Wherever a method is named below, the value is a machine-learned estimate of what it would give, not a calculation or measurement. Some random noise has been added.

At the ML-estimated DFT-r2SCAN level, the minimum segregation energy (interface minus semiconductor interior, at the most favourable site) for the a-Sc0.8Y0.2O1.5/Si(001) heterointerface hosting an extra O atom between lattice sites (remark: an idealized interface; a learned potential made the glass) is -1.6 eV.
Checked the ML-estimated DFT-r2SCAN best-site segregation energy (interface minus semiconductor interior) for Zn on the Si sublattice located at the Si(111)/Ta5Si3 boundary (remark: an idealized interface) and got about -2.1 eV.
Modelling Ti3Sb on SiGe(001) with S substituting for Si at the interface (remark: an idealized interface) with ML-estimated DFT-r2SCAN, one finds that the segregation energy (minimum dopant energy over interface sites minus its energy within the semiconductor) is -3.4 eV.
Using ML-estimated DFT-r2SCAN, we find that the solute segregation energy (energy with the dopant at its preferred interface site less that with it in the semiconductor) for a single S atom replacing Si in the interfacial region of Sc/SiGe(110) (remark: an idealized interface) is -3.52 eV.
The ML-estimated DFT-r2SCAN data give the segregation energy (energy change on moving the dopant from inside the semiconductor to its most stable interface site) for Be on a host lattice site where Ca5Ge3 meets Si(001) (remark: an idealized interface) as -1.5 eV.
Here the segregation energy (final minus initial energy as the dopant leaves the semiconductor interior for the best interface site) for substitutional Ge at the interface of Si(001) with an overlayer of BaGe6 (remark: an idealized interface) is given by ML-estimated DFT-r2SCAN as -0.6 eV.
At the ML-estimated DFT-r2SCAN level, the dopant segregation energy (positive if the dopant prefers the semiconductor interior to every interface site) for an interstitial Fe atom where a-Si0.9Ge0.1O2 meets Si(001) (remark: an idealized interface; a learned potential made the glass) is about -0.48 eV.
The entry for Mg on the Si sublattice at the Si(110) face beneath a layer of HfGe2 (C49) (remark: an idealized interface) records the ML-estimated DFT-r2SCAN segregation energy (minimum dopant energy over interface sites minus its energy within the semiconductor) as -2.22 eV.
